{"compound": "Rb3TlTh2Se6", "space_group": "R32", "method": "ML-r2SCAN+rVV10 and r2SCAN", "size of hydrostatic d [pC/N]": 0.23}